# ML estimates

[ML-r2SCAN+rVV10] H16N4O7P2 in C2/c: mean electron effective mass = 0.54 m_e
[ML-hybrid DFT (HSE06)] Cs2Ce(PO4)2 in P63/m: electronic permittivity = 2.87
[ML-hybrid DFT (HSE06)] Ga2S2Te(110) in I41md, from the bulk band edges: ionization energy = 6.06 eV
[ML-DFT (r2SCAN)] amorphous Al58Ca22B13Si7 oxide (remark: a learned potential made the glass): static dielectric constant = 8.2